Rough figures, taken from calculations and perturbed at random.

For the charge-state transition level (+/−) referenced to the VBM of the Hᵢ–In(Ga) center in hexagonal gallium nitride, approximate HSE06 yields 2.27 eV.
The table lists the approximate HSE06 pairing energy ((Ti(Zr)–Oᵢ)′′′ formed from Ti(Zr)′ + Oᵢ′′, positive means attraction) for the Oᵢ–Ti(Zr) center in monoclinic zirconia (remark: the host may rearrange around Ti_Zr–O_i(-3)) as about -0.41 eV.
Entry for diffusion of nickel-site vanadium via nickel vacancies in fcc nickel: approximate r2SCAN E_form(vacancy) = about 1.51 eV.
The approximate r2SCAN 3D migration energy barrier Em for phosphorus diffusing interstitially in 3C-silicon carbide (1+ charge state, unpaired electrons: 2) (remark: If the spin changes on the way, to 0 unpaired electrons, the barrier in HSE06 could be as low as 2.20 eV) is about 2.48 eV.
Note on MoO₃(100) [Pnma] deposited on Ca₃BN₃(100) [P4/mmm]: barrier height for holes going from MoO₃ to Ca₃BN₃ with approximate r2SCAN+rVV10 with HSE06 band edges is about -2.72 eV.
Within the approximate r2SCAN approximation, the lowest total energy found for defects 4.01 Å apart minus that of the nearest pair in the -1 charge state for the C(Ge)–Al(Ge) center in diamond-cubic germanium takes the value 0.49 eV.
If you need the Em in the (0 0 1) plane for silver diffusing interstitially in rhombohedral lithium tantalate (2+ charge state, unpaired electrons: 1), approximate r2SCAN gives 2.1 eV.
If approximate r2SCAN+rVV10 with HSE06 band edges is used for Si₃Ge(210) [P-4m2] [diamond structure (310)] deposited on MgMoO₄(110) [C2/m], the resulting barrier height for electrons going from MgMoO₄ to Si₃Ge is -0.47 eV.
For diffusion of cadmium-site copper via cadmium vacancies in zinc-blende cadmium telluride (3- charge state) (remark: The guest and the vacancy have formal charges of one sign, so they may repel, and be kept together only by the definition), the approximate HSE06 highest TS energy among impurity hops is about 0.87 eV.
Approximate HSE06 puts the pairing energy ((Sb(Si)–V(Si))× formed from Sb(Si)• + V(Si)′, positive means attraction) for the V(Si)–Sb(Si) center in zinc-blende Si₀.₅Ge₀.₅ (F-43m, #216, an ordered alloy) (remark: Sb_Si–v_Si(0) can rearrange into a lower defect; Sb_Si–v_Si can rearrange into a lower defect) at 0.5 eV.
For the charge-state transition level (+/0) under the CBM for the N(O)–N(O) center in cuprous oxide (Pn-3m, #224), the approximate HSE06 value is 1.56 eV.
With approximate HSE06, the highest TS energy among impurity hops for Al migration by the vacancy mechanism in C (Fd-3m, diamond-cubic, on C's site, paired with a vacancy of C, charge -2, unpaired electrons: 1) (remark: The r2SCAN search in the smaller supercell gave a path whose top lies 0.2 eV above this path's highest saddle in that same cell) is about 6.50 eV.
The approximate HSE06 result for the pairing energy (Fermi energy at the conduction band edge, positive means attraction) of the Cl(S)–Ag(Zn) center in cubic zinc sulfide is 0.76 eV.
The approximate r2SCAN value of the ΔE_seg (Si₀.₅Ge₀.₅ bulk → interface) for gallium substituted for germanium or silicon at the interface of Si₀.₅Ge₀.₅ grown on Si(001) (0.84×10¹⁴ per cm²) (remark: the alloy is an ordered stand-in) is about 0.1 eV.
